# Machine-learning estimates for real and hypothetical materials (not simulated directly)

interface of CaHf₀.₂₅Sn₀.₇₅O₃ with BaTi₀.₂₅Ge₀.₇₅O₃, pseudomorphic on Sr₀.₅Pb₀.₅Zr₀.₅Sn₀.₅O₃(001) / an ML model of a dielectric-dependent hybrid with spin–orbit coupling (remark: this method failed a lab check) / ΔEc (BaTi₀.₂₅Ge₀.₇₅O₃ relative to CaHf₀.₂₅Sn₀.₇₅O₃): -1.68 eV
amorphous SiO2/HfO2 with an oxide layer of Al, at 10.9×10¹⁴ cations/cm² / ML-r²SCAN (remark: a learned potential made the glass; this method failed a lab check; the HfO2 is largely crystalline) / ΔVT: 0.200 V
melt-quenched amorphous Ti₀.₃₂Al₀.₂₅B₀.₂₄Si₀.₁₉O₁.₇₅ / ML-r2SCAN+rVV10 (remark: a learned potential made the glass) / Young modulus: 82 GPa
CuTi₂Zr (P4/mmm) / ML-r²SCAN / B0: 113 GPa
Ag₅LaSr₄ (P4/mmm) / ML-r²SCAN / unscreened plasma frequency: 4.31 eV
NpNaRbBr₆ (P-31c), (10-10) facet, from the bulk band edges / ML-r2SCAN+rVV10 / ionization energy: 6.40 eV
V5Te8 (C2/m), (11-1) surface / an ML model of the study of adsorption in HSE06 (starting from r2SCAN's structures) / HCOO adsorption energy (HSE06): -1.32 eV
Co₁₂MgHf₃P₉ (P-3m1) / ML-r²SCAN / predicted bandgap: 0.00 eV
Ga₂Mg₉GdN₉ (P6₃/m) / ML-r²SCAN / conduction-band effective mass: 0.254 m₀
Mn₂Zr₃CaSi₇ (I4/mmm), neutral vacant Ca site, Ca-rich growth conditions / ML-r²SCAN / E_form: 2.93 eV
AuPtCo₉Zn₃Mg₄ (Pmma) / ML-r²SCAN / unscreened plasma frequency: 4.24 eV
monolayer WSi2N4 on AuAl2(111) / ML-r2SCAN+rVV10 with HSE06 band edges (remark: this method failed a lab check) / ΦBn: 0.97 eV